Compound; Space group; Method; ion-clamped dielectric constant
CuNO3; R-3c, #167; ML-r²SCAN; 9
CuMn3H2F11; P-1, #2; ML-HSE06; 2.3
Ca2AsO4Cl; Pbcm; ML-r²SCAN; 3.0
Bi2HgSe4; R-3m; ML-r²SCAN and r²SCAN+rVV10; 15